Task: estimate the ML-r²SCAN result for FeZrPd$_{2}$ in P4mm, no. 99.
Answer: G-modulus 54 GPa

Task: estimate the ML-r2SCAN+rVV10 result for the cobalt(10$\bar{1}$0) (P6$_{3}$/mmc)/niobium(100) (Im$\bar{3}$m) interface (remark: this method failed a lab check).
Answer: ideal work of separation 4.3 J/m2

Task: estimate the ML-r2SCAN+rVV10 result for amorphous Mg38Ga32Zn23Sn7 oxide (remark: a learned potential made the glass).
Answer: formation energy -2.2 eV per atom

Q: What does ML-r2SCAN+rVV10 with HSE06 band edges give for Se on P's site in InP in F-43m (in the growth that favours it most) (remark: further charges may be stable)?
A: The defect formation energy with E$_{F}$ halfway between the VBM and CBM is -0.1 eV.

Q: What does ML-r²SCAN give for a-NiTiCoZr (atomic ratio Ni:Ti:Co:Zr = 34:30:28:8) (remark: a learned potential made the glass)?
A: The material density is 7.4 g/cc.

Task: estimate the ML-r2SCAN+rVV10 result for 1L bismuth oxyiodide supported on yttrium(0001).
Answer: ideal work of separation (unrelaxed) 1.3 J/m2

Task: estimate the ML-r2SCAN with HSE06 band edges result for a CaAl$_{2}$/boron phosphide (001) Schottky contact (remark: this method failed a lab check).
Answer: Schottky barrier Φ$_{n}$ 0.9 eV

Q: What does ML-HSE give for the C$_{8}$H$_{6}$N$_{2}$O$_{3}$(111) surface in P2$_{1}$/c, no. 14 (from the bulk band edges)?
A: The ionization potential (IP) is 6.5 eV.

Task: estimate the ML-r2SCAN+rVV10 with HSE06 band edges result for a PrSF(001) (P4/nmm)/LiAlGe(110) (F$\bar{4}$3m) heterostructure (remark: 4f levels left out).
Answer: valence band offset E$_{v}$(PrSF) − E$_{v}$(LiAlGe) -2.5 eV

Task: estimate the ML-r2SCAN with HSE06 band edges result for iridium substituting for iodine in C$_{3}$H$_{4}$CdIN$_{3}$S in P2$_{1}$/c, no. 14 (in the growth that favours it most) (remark: further charges may be stable).
Answer: defect formation energy with E$_{F}$ halfway between the VBM and CBM 3.9 eV

Q: What does ML-r²SCAN give for LaP$_{5}$ (lanthanum pentaphosphide) in P2$_{1}$/m, no. 11?
A: The electron effective mass is 0.5 mₑ.

Q: What does ML-r2SCAN+rVV10 give for non-crystalline FeInSe (atomic ratio Fe:In:Se = 37:14:49) (remark: a learned potential made the glass)?
A: The formation energy is -0.4 eV per atom.

Q: What does ML-r²SCAN give for CrSi on Si(001), with segregated O?
A: The γ$_{int}$ is 0.8 J/m2.

Q: What does ML-r2SCAN+rVV10 with HSE06 band edges give for a Bi$_{2}$In$_{4}$S$_{9}$(001) (P2$_{1}$/m)/BaO$_{2}$H$_{2}$(001) (P2$_{1}$/c) heterostructure?
A: The valence band offset E$_{v}$(Bi$_{2}$In$_{4}$S$_{9}$) − E$_{v}$(BaO$_{2}$H$_{2}$) is 1.5 eV.

Task: estimate the ML-r²SCAN result for CaPd4Al3 in R-3m.
Answer: plasma frequency ω$_{p}$ 5.9 eV

Task: estimate the ML-r2SCAN+rVV10 result for LaYTeS in R3m.
Answer: estimated electronic band gap 0.0 eV

Task: estimate the ML-r²SCAN result for the Sc$_{3}$CoO$_{6}$(110) surface in Cmc2$_{1}$, no. 36.
Answer: ionization potential (IP) 5.4 eV

Task: estimate the ML-r²SCAN result for the Sc$_{6}$CNO$_{4}$(001) surface in Immm, no. 71.
Answer: surface energy 1.4 J/m2

Task: estimate the ML-r²SCAN result for (Ag,W)O$_{x}$-inserted amorphous SiO$_{2}$/HfO$_{2}$ at a cation dose of 3.6×10¹⁴ cm⁻² (50% Ag, 50% W) (remark: a learned potential made the glass; this method failed a lab check; the HfO2 is largely crystalline).
Answer: ΔV$_{T}$ -0.68 V

Q: What does ML-r²SCAN give for Mn$_{2}$Nb$_{4}$In$_{20}$Ga$_{9}$ in P2/m, no. 10?
A: The plasma frequency ω$_{p}$ is 2.6 eV.

Q: What does ML-r²SCAN give for Fe$_{3}$CoSb$_{4}$ in P2/m, no. 10?
A: The estimated electronic band gap is 0.0 eV.

Q: What does ML-r²SCAN give for the Y$_{3}$HgTe$_{2}$(103) surface in Immm, no. 71?
A: The ΔE_H* (r2SCAN) is -0.3 eV.

Task: estimate the ML-r²SCAN result for amorphous Si53B24Co12C11 (remark: a learned potential made the glass).
Answer: material density 4.4 g/cc

Task: estimate the ML-r²SCAN result for the CoIn$_{2}$(101) surface in C2/c, no. 15.
Answer: E$_{vac}$ − E$_{F}$ 4.2 eV

Task: estimate the ML-r²SCAN result for Ru3Sb on amorphous Al2O3 (remark: a learned potential made the glass).
Answer: work of separation W$_{sep}$ without relaxation 0.4 J/m2

Task: estimate the ML-r²SCAN result for Sc3Rh4 in Immm.
Answer: G-modulus 54 GPa

Q: What does ML-r2SCAN+rVV10 give for amorphous Hf85Ta15 oxide (remark: a learned potential made the glass)?
A: The formation energy is -3.6 eV per atom.

Q: What does ML-r2SCANh give for Ra$_{2}$ZrO$_{4}$ in I4/mmm, no. 139?
A: The static ε$_{r}$ is 32.

Task: estimate the ML-r²SCAN result for TmNiAl in P$\bar{6}$2m, no. 189.
Answer: bulk modulus K 106 GPa

Task: estimate the ML-HSE result for MgZr$_{3}$InN$_{2}$ in Pmmm, no. 47.
Answer: estimated electronic band gap 0.0 eV

Q: What does ML-HSE give for Zn$_{2}$AuF$_{5}$ in C2/c, no. 15?
A: The estimated electronic band gap is 2.8 eV.

Q: What does ML-r²SCAN give for ordered Co$_{7}$Ga$_{0.5}$Al$_{0.5}$ in P4/mmm, no. 123?
A: The estimated electronic band gap is 0.0 eV.